# Learned estimates of DFT results for possibly hypothetical materials (not first-principles results)

## a-Al-Ca-Si-O (cation ratio Al:Ca:Si = 43:41:16)
ML-r2SCAN+rVV10 results
remark: a learned potential made the glass
modulus of elasticity: 88 GPa

## BaSbF7 (P-1), (110) surface, from the bulk band edges
ML-DFT (r2SCAN) results
ionization energy: 9.5 eV

## Sm4GeAs2Pd4 (#12)
ML-DFT (r2SCAN) results
plasma frequency ωp: 2.3 eV

## V2PtGa (P4/mmm), Pt and V on each other's sites, charge: 0
ML-DFT (r2SCAN) results
site-exchange energy for two neighboring atoms: 1.1 eV